Estimated by a model fitted to DFT

{"compound": "Pm-3m ScPt3(100) on Pnnm PtGe2(110)", "method": "ML-r2SCAN+rVV10", "work of separation [J/m²]": 3.2}
{"compound": "Im-3m Li(100) on I4/mmm TiGa3(112)", "method": "ML-r2SCAN+rVV10", "work of separation [J/m²]": 1.6}
{"compound": "Cmcm VB(010) on Cmcm CaTi2O4(021)", "method": "ML-r2SCAN+rVV10", "work of separation [J/m²]": 4.02}
{"compound": "P-62m SrAs(10-10) on Fm-3m PbS(100)", "method": "ML-r2SCAN+rVV10", "work of separation [J/m²]": 1.15}